A fitted model's guesses for possibly hypothetical materials (not first-principles results).

Al3 Cd4 Cr2 In3 O16 (P2_1); ML-r2SCAN+U and HSE06; static k value 12
Cu1 Gd1 Ra1 S3 (Cmcm); ML-r2SCAN and r2SCAN+rVV10; static k value 14
FeCo2CuF9 (P42nm); ML-r2SCAN+U+rVV10 and HSE06; static k value 7
Hf1 N6 Ti2 Zn3 (Cc); ML-r2SCANh; static k value 18